Estimates, from a fitted model

For each compound: ML-estimated elastic stiffness constant C11 [gigapascals]; ML-estimated melting point [K]
Co2K9N5 | 42, 845
Fe0.13Ni0.87 | 250, 1648
Ga3Pr | 120, 1345
Bi2Nb5Y3O20 | 200, 1740
CoBCr | 460, 1874
cubic Cd0.2Eu0.8 [Im-3m] | 27, 995
Mn23Te23Ni54 | 140, 1266
NNi2B2C | 420, 1518